Machine-learned estimates follow: all values approximate what the named method would give, and none is a calculation or measurement. Some random noise has been added.

ML-HSE06 | substitutional Pt next to substitutional Bi on the Ge site in Ge | pair binding energy (neutral charge states, negative if unbound) | 1.3 eV
According to ML-r2SCAN, the relaxed work of separation (impurity left on the energetically preferred surface) for Ir(111) on YF3(111) (β-YF3 structure) with 5.0e14 O atoms per square centimetre trapped beneath the film (remark: not checked against measurements) equals 0.1 J/m².
In the case of the Ir(111)/RuO2(101) (rutile structure) junction incorporating N at a coverage of 0.67 ML (remark: this method has passed no lab check, and failed one on pairs that react), the relaxed work of separation (cost per unit area of detaching the film, with the impurity on the more favourable face) from ML-r2SCAN+rVV10 is 1.2 J/m2.
At the ML-r2SCAN level, the segregation energy (negative when the best interface site is more stable than a site inside the semiconductor) for substitutional Zn at the interface of WGe2 (MoSi2 type) on Si(111) (remark: an idealized interface) is -2.1 eV.
Within the ML-r2SCAN approximation, the separation energy per unit area (after relaxation, impurity kept on the side that minimizes the energy) for the Sn(100)-on-V-ended cubic perovskite-type SrVO3(001) interface carrying 4.1e14 atoms/cm² of Cl (remark: not checked against measurements) takes the value 0.18 J/m².
We report the ML-HSE06 defect-defect binding energy for one Nb atom in place of a host Si atom adjacent to the Ni-on-Si substitution in silicon (remark: all defects neutral) as 2.2 eV.
The ML-HSE06 number for the interstitial-to-cluster binding energy of interstitial Nb attached to a vacancy decorated with two Se on adjacent substitutional sites in silicon (remark: all defects neutral) is 2.39 eV.
For As substituting for Si at the junction of BaGe and Si(001) (remark: an idealized interface), ML-r2SCAN gives the interfacial segregation energy (energy at the preferred interface site, taking the semiconductor interior as zero) as -1.1 eV.
Turning to the first-neighbour pair formed by the Na_Ge substitutional defect and a single Fe interstitial in Ge, the ML-HSE06 binding energy (neutral pair relative to its separate neutral parts, positive if bound) amounts to 2.4 eV.
For the neutral complex binding energy of the first-neighbour pair formed by the Nb_Ge substitutional defect and a substitutional B atom in germanium, ML-HSE06 yields about 1.74 eV.
Q: What is the ML-r2SCAN+rVV10 interfacial work of separation (both surfaces relaxed, impurity retained by the one that binds it more strongly) for Ag(111) bonded to TaN(001) (rock salt structure) with a sheet density of 1.2e15 O atoms per cm² in between (remark: this method has passed no lab check, and failed one on pairs that react)? A: about 0.3 J/m2.
As for Sr-ended SrHfO3(101) (orthorhombic perovskite structure) coated with Au(111), with B at a dose of 3.8e14 cm^-2 at the boundary (remark: this method failed a lab check: a work of adhesion's change between two substrates), the relaxed work of adhesion with ML-r2SCAN+rVV10 comes out at 1.95 J/m².
Modelling the nearest-neighbour pair of a vacancy left by a missing Ti atom and Na at an interstitial site in TiO2 (P42/mnm) (remark: all defects neutral) with ML-HSE06, one finds that the binding energy is 5.4 eV.
The predicted interfacial work of separation for an interface holding 1/2 ML of C between Ba(110) and MgSiN2(100) (β-NaFeO2 structure) (remark: this method failed its lab check), using ML-r2SCAN+rVV10, is 1.26 J/m².
Entry for the defect in silicon made by adding the W_i defect to the ZnV complex: ML-HSE06 trapping energy (energy released when the neutral cluster binds one more neutral interstitial) = 2.6 eV.
At the ML-HSE06 level, the binding energy (energy released when two neutral defects form a neutral pair) for zinc-blende BAs containing Fe at a site normally held by B and the N-on-As substitution as nearest neighbours is about 2.27 eV.
